Surrogate-model predictions

ML-r2SCAN+rVV10 gives MoTe₂(001) (P2₁/m) on YSi₂(11-20) (P6/mmm) a work of interfacial separation of 0.51 J/m2.
ML-r2SCAN+rVV10 gives Ta(110) (Im-3m) on AuSn(0001) (P6₃/mmc) a work of interfacial separation of 3.49 J/m2.
ML-r2SCAN+rVV10 predicts that Ti₃Se₄(10-10) (P6₃/m) on CaSb₂O₆(10-11) (P-31m) (remark: this method failed a lab check: work of separation) has a work of interfacial separation of 2.25 J/m2.
ML-r2SCAN+rVV10 predicts that P63/mmc V2GaC(10-10) on Im-3m Li(110) has a work of interfacial separation of 1.65 J/m2.
ML-r2SCAN+rVV10 predicts that ScS(100) (Fm-3m) on CsAu(110) (Pm-3m) (remark: this method failed a lab check: work of separation) has a work of interfacial separation of 0.47 J/m2.
ML-r2SCAN+rVV10 gives CaZnF₄(001) (I4₁/a) on CuBSe₂(101) (I-42d) a work of interfacial separation of 0.55 J/m2.
ML-r2SCAN+rVV10 predicts that Mo(110) (Im-3m) on Si₂N₂O(110) (Cmc2₁) (remark: this method failed a lab check: work of separation) has a work of interfacial separation of 2.56 J/m2.
ML-r2SCAN+rVV10 gives Fm-3m ZrB12(100) on Fm-3m Cs2SnCl6(100) (remark: this method failed a lab check: work of separation) a work of interfacial separation of 0.37 J/m2.
ML-r2SCAN+rVV10 gives Ta₂B(101) (I4/mcm) on CuInSe₂(101) (I-42d) (remark: this method failed a lab check: work of separation) a work of interfacial separation of 2.67 J/m2.
ML-r2SCAN+rVV10 gives K(110) bonded to fluorite-type CdF₂(111) (remark: this method failed a lab check: a work of adhesion's change between two substrates) a work of separation (WoS) of 1.59 J/m2.
ML-r2SCAN+rVV10 predicts that LaPb₃(110) (Pm-3m) on NbGe₂(10-10) (P6₂22) has a work of interfacial separation of 2.12 J/m2.
ML-r2SCAN+rVV10 predicts that SrBr₂(110) (P4/n) on MgI₂(0001) (P-3m1) has a work of interfacial separation of 0.18 J/m2.
ML-r2SCAN+rVV10 gives TaTe₂(20-1) (C2/m) on Pd₇Se₂(100) (P2₁/c) a work of interfacial separation of 1.2 J/m2.
ML-r2SCAN+rVV10 gives Fm-3m RbCl(100) on P21/c HfO2(11-1) a work of interfacial separation of 0.48 J/m2.
ML-r2SCAN+rVV10 gives TbZn(110) (Pm-3m) on Ge(111) (Fd-3m) (remark: this method failed a lab check: work of separation) a work of interfacial separation of 2.18 J/m2.
ML-r2SCAN+rVV10 predicts that Sb₂TeSe₂(0001) (R3m) on SbI₃(0001) (R-3) has a work of interfacial separation of 0.27 J/m2.
ML-r2SCAN+rVV10 gives GdSb(100) (Fm-3m) on HfSi₂(010) (Cmcm) a work of interfacial separation of 2.17 J/m2.
ML-r2SCAN+rVV10 predicts that P-6m2 ZrTe(11-20) on Cmcm TiSi2(021) has a work of interfacial separation of 1.63 J/m2.
ML-r2SCAN+rVV10 gives Ti₂GaC(0001) (P6₃/mmc) on CaF₂(110) (Fm-3m) (remark: this method failed a lab check: work of separation) a work of interfacial separation of 0.98 J/m2.
ML-r2SCAN+rVV10 predicts that Lu(10-11) (P6₃/mmc) on Ti₃AlC₂(0001) (P6₃/mmc) has a work of interfacial separation of 3.07 J/m2.
ML-r2SCAN+rVV10 gives RuB₂(110) (Pmmn) on Pt(100) (Fm-3m) a work of interfacial separation of 4.65 J/m2.
ML-r2SCAN+rVV10 gives ZnAl₂O₄(110) (Fd-3m) on AlInP₂(112) (P-4m2) [zincblende (110)] a work of interfacial separation of 1.47 J/m2.
ML-r2SCAN+rVV10 predicts that Sr(111) bonded to Ta-terminated TaN(10−11) (tungsten carbide type) (remark: this method has passed no lab check, and failed one on pairs that react) has a work of separation (WoS) of 1.98 J/m2.
ML-r2SCAN+rVV10 gives Pb(111) bonded to BN(110) (zinc blende type) (remark: this method failed its lab check) a work of separation (WoS) of 0.61 J/m2.
ML-r2SCAN+rVV10 gives P63/m PrBr3(10-10) on Fd-3m C(111) a work of interfacial separation of 0.37 J/m2.
ML-r2SCAN+rVV10 gives Co₂FeAl(100) (Fm-3m) on Co(110) (Fm-3m) a work of interfacial separation of 3.98 J/m2.
ML-r2SCAN+rVV10 predicts that Se(10-10) (P3₁21) on HfO₂(10-1) (P2₁/c) has a work of interfacial separation of 0.5 J/m2.
ML-r2SCAN+rVV10 gives Sc(0001) bonded to wurtzite-type BeO(10−10) (remark: this method failed a lab check: a work of adhesion's change between two substrates) a work of separation (WoS) of 1.01 J/m2.
ML-r2SCAN+rVV10 predicts that Be(0001) bonded to scheelite-type PbWO₄(101) (remark: this method failed a lab check: a work of adhesion's change between two substrates) has a work of separation (WoS) of 0.62 J/m2.
ML-r2SCAN+rVV10 gives Pb(001) on SnO2-ended BaSnO3(001) (cubic perovskite structure) (remark: this method failed a lab check: a work of adhesion's change between two substrates) a work of separation (WoS) of 0.98 J/m2.
ML-r2SCAN+rVV10 predicts that BaCu₂O₂(100) (I4₁/amd) on K₂PdCl₆(111) (Fm-3m) has a work of interfacial separation of 0.9 J/m2.
ML-r2SCAN+rVV10 predicts that I-4 Ni3P(110) on F-43m TiCoSb(100) (remark: this method failed a lab check: work of separation) has a work of interfacial separation of 2.75 J/m2.